Surrogate-model predictions

compound, theory, remark, work of separation [J/m²]
hexagonal Be(0001)/trigonal HfSe₂(0001) interface, estimated r²SCAN+rVV10, this method failed a lab check: work of separation, 0.4
P63/mmc NiAs(10-10) on Pnma Ir2Si(010), estimated r²SCAN+rVV10, -, 2.4
P63/mmc Hf(10-11) on I41/amd ScPO4(100), estimated r²SCAN+rVV10, this method failed a lab check: work of separation, 1.6
rhombohedral Ca₂PI(0001)/rhombohedral Ga₂O₃(0001) interface, estimated r²SCAN+rVV10, -, 0.2
P63/mmc MgMoN2(0001) on R-3m B(10-11), estimated r²SCAN+rVV10, -, 2.2
orthorhombic Ir₃Si₄(100)/rhombohedral RbHoSe₂(0001) interface, estimated r²SCAN+rVV10, this method failed a lab check: work of separation, 0.3
orthorhombic ScSi(001)/tetragonal PtS(110) interface, estimated r²SCAN+rVV10, this method failed a lab check: work of separation, 3.2
Fm-3m LaTe(100) on P4/mmm FeNi(100), estimated r²SCAN+rVV10, -, 2
P63/mmc V2AlC(0001) on I4/mcm Ta2Ni(110), estimated r²SCAN+rVV10, -, 5.7
tetragonal Pd₄S(110)/hexagonal Ti(101̄0) interface, estimated r²SCAN+rVV10, -, 5.5
TiAl3-type NbGa₃(101)/cubic C(111) interface, estimated r²SCAN+rVV10, this method failed a lab check: work of separation, 4.3
P63/mmc Mo2GaC(10-12) on P21/m MoTe2(001), estimated r²SCAN+rVV10, -, 1.2